Surrogate-model predictions

3C-silicon carbide in F-43m, migration of the tungsten interstitial, neutral charge state
functional: ML-predicted DFT-r2SCAN
migration barrier: 2.02 eV

monoclinic hafnium oxide in P2_1/c, interstitial nitrogen atom next to calcium substituting for hafnium
functional: ML-DFT-HSE06
remark: shallow levels aren't counted
acceptor ionization energy (-/0): 2.5 eV